At the ML-DFT-r2SCAN level, Ca4Zn3 [R-3] shows a longitudinal wave velocity of 4.06 km s⁻¹.
According to ML-DFT-r2SCAN, Y5SnGe2 [I4/mcm] has a D_calc of 5.53 g/cm³.
According to ML-r2SCAN+rVV10 shifted to the HSE06 gap, DySb3S6 [P21/m] has a direct-transition absorption coefficient α(589 nm) of 2.0 per μm.
According to ML-DFT-r2SCAN, hexagonal Ir40Pd9Pt6 intermetallic [P6_422] has a D_calc of 19.5 g/cm³.
At the ML-DFT-r2SCAN level, Y2Mg2InGa [P-6m2] shows a real dielectric function ε1(633 nm) of -0.8.
At the ML-r2SCAN+rVV10 level, P63/mmc Ta2AlC(0001) on Cmcm BaPd(010) shows a shortest distance across the interface of 2.72 angstrom.
According to ML-DFT-r2SCAN, cubic Nb2MoRu intermetallic [Fm-3m] has a θCW of 44 K.
According to ML-r2SCAN+rVV10 with HSE06 band edges, N_O in triclinic Al2O11Si4 [P-1] (optimal growth conditions for forming the defect) (remark: further charges may be stable) has a formation energy at the VBM for charge state 0 of 2.50 eV.